Calculated results with some random noise added

approximate hybrid DFT (HSE06) predicts that a pair made of a carbon dopant on an arsenic site and a nitrogen dopant on an arsenic site in ZB GaAs has a binding energy (positive if they attract) (Fermi level at the valence band's top) of -0.46 eV. approximate hybrid DFT (HSE06) predicts that a pair made of a carbon dopant on an oxygen site and a tantalum dopant on a hafnium site in o-HfO$_{2}$ (Pca2$_{1}$, #29) has a transition level above valence band (-1/-3) of 5 eV.